AgIn$_{2}$PO$_{6}$ [R3] / ML-r2SCAN shifted to the HSE06 gap / birefringence at 589 nm 0.038
ZnMnSc$_{2}$O$_{6}$ [P2$_{1}$/c] / ML-DFT (r2SCAN) / saturation magnetic polarisation J$_{s}$ 0.292 T
SrY$_{2}$SnO$_{6}$ [Pmm2] / ML-DFT (r2SCAN) / energy separation to the next conduction band 1.00 eV
Sr2FeAsO6 [P4mm] / ML-r2SCAN+U shifted to the HSE06 gap / optical anisotropy Δn in the long-wavelength limit 0.0270
ZnVF$_{5}$ [P2$_{1}$/c] / ML-r2SCAN+U shifted to the HSE06 gap / birefringence at 589 nm 0.056
YCo$_{2}$GeN [Cmcm] / ML-DFT (r2SCAN) / smallest principal plasma frequency 1.79 eV
MgAgAu$_{2}$Zn [P2$_{1}$/m] / ML-DFT (r2SCAN) / resistivity × MFP along the best axis 11.2 ×10⁻¹⁶ Ω m²
BaCo$_{4}$O$_{5}$ [I-4] / ML-DFT (r2SCAN) / constant-volume specific heat capacity at 298 K 0.449 J/g·K
Sr(TaF$_{6}$)F [P-1] / ML-DFT (r2SCAN) / ionic dielectric constant ε$_{ion}$ 6.0
HfVFe$_{2}$ [Fm-3m] / ML-DFT (r2SCAN) / Poisson ratio (ν) 0.254
Hf2Ni6Ge3Pt9 [Cmcm] / ML-DFT (r2SCAN) / R(550 nm) 55.9 %
KBaPS$_{4}$ [Pnma] / ML-r2SCAN+rVV10 / κ$_{min}$ 0.447 W/mK
Hf$_{5}$Mn$_{4}$In [P4/mmm] / ML-DFT (r2SCAN) / quasi-static Q$_{LSPR}$ (−ε$_{1}$/ε$_{2}$) at 633 nm 0.00
RhPt$_{5}$Zn$_{6}$ [P2/m] / ML-DFT (r2SCAN) / smallest principal plasma frequency 5.93 eV
CaCu$_{6}$GeBi$_{4}$S$_{13}$ [Amm2] / ML-DFT (r2SCAN) / volume per atom 21.1 Å3/atom
NiMnSi$_{2}$O$_{6}$ [P2$_{1}$/c] / ML-r2SCAN+U / predicted derivative of the smallest direct gap with respect to ln V 1.04 eV
TaRh$_{2}$ [Cmcm] / ML-DFT (r2SCAN) / Poisson ratio (ν) 0.348
BaZn$_{3}$SiSe$_{4}$S$_{4}$ [Ama2] / ML-r2SCAN, of the electrons alone, at long wavelengths / n$_{max}$ − n$_{min}$ 0.148
BaSr$_{2}$Sn$_{3}$ [P4/mmm] / ML-DFT (r2SCAN) / 13 component of the elastic stiffness tensor in Voigt notation 21 GPa
Sc$_{5}$IrB$_{2}$ [Pbam] / ML-DFT (r2SCAN) / imaginary part of the relative permittivity at 633 nm 16.2
La$_{2}$Au$_{3}$Ga [Fmmm] / ML-DFT (r2SCAN) / cohesive energy (E$_{coh}$) 4.36 eV atom⁻¹
YHf$_{2}$MgCr$_{6}$W$_{6}$ [P4/mmm] / ML-DFT (r2SCAN) / imaginary part of the interband dielectric function at 2 eV 28.3
BiB$_{3}$S$_{6}$ [Pca2$_{1}$] / ML-DFT (r2SCAN) / average longitudinal optical (LO) phonon energy 22.3 meV
Ba$_{8}$IrAu$_{3}$ [C222] / ML-DFT (r2SCAN) / R(650 nm) 56.2 %